ML-r2SCAN+rVV10 with HSE06 band edges gives a R-3m TlSbTe2 (10-14)/P-4m2 HgCdTe2 (112) [zincblende (110)] stack, lattice match 3 an Ev(film) - Ev(substrate) of 0.39 eV.
ML-HSE06+SOC predicts that a Si1−xGex (x = 0.6875)/Si1−xGex (x = 0.125) heterostructure on Si0.75Ge0.25(001) (remark: this method failed a lab check) has an Ev(first layer) - Ev(second layer) of 0.54 eV.
ML-r²SCAN gives orthorhombic CaCu3Al2 [Cmmm] a predicted bandgap of 0.00 eV.
ML-r²SCAN gives triclinic NaLiLa2Ti4O12 [P1] (remark: without LO-TO splitting) a highest optical phonon frequency at Γ of 854 cm^-1.
ML-PBE0 predicts that orthorhombic LaReO5 [C222_1] has a static dielectric constant ε0 of 9.5.
ML-r2SCAN+U predicts that Cu2MoWO8 [P-1] has a G-modulus of 54 GPa.
ML-r²SCAN predicts that Cs2HfTa3O9F3 [P213] has a static dielectric constant ε0 of 20.4.
ML-r²SCAN gives a dilute Co solute in Ta [Im-3m] an enthalpy of solution from the pure element of 0.29 eV.
ML-r²SCAN predicts that the (0001) surface of trigonal SrNi2O6 [P-31m] has a valence band maximum below the vacuum level of 3.43 eV.
an ML model of the study of adsorption in HSE06+D4 (starting from r2SCAN's structures) predicts that the (001) surface of LiCr3O8 [C2/m] has a H2O adsorption energy (HSE06+D4) of -0.80 eV.
ML-r2SCAN+rVV10, averaged at 300 K gives trigonal Li3InGa2O6 [P-31m] an average hole effective mass of 2.36 mₑ.
ML-r²SCAN gives RhO2/InAlAs2 (001) an interfacial energy γ of -4.57 J/m2.
an ML model of a dielectric-dependent hybrid+SOC predicts that a Sr0.5Pb0.5Zr0.75Ti0.25O3/KNbO3 heterostructure on PrScO3(001) (remark: this method failed a lab check) has an Ev(first layer) - Ev(second layer) of 0.77 eV.
ML-r²SCAN gives ThRh2Ga2 [I4/mmm] a Drude plasma energy ħΩ_p of 4.66 eV.
ML-r2SCAN with hybrid band edges gives the WSe2 monolayer/Nd0.7Ta0.3O1.8 interface (remark: a learned potential made the glass; this method failed a lab check; 4f levels left out) a conduction band discontinuity (insulator minus the semiconductor) of 2.49 eV.
ML-r2SCAN+rVV10 predicts that glassy Sn0.4In0.35Al0.25O1.7 (remark: a learned potential made the glass) has a formation energy E_f of -2.10 eV/atom.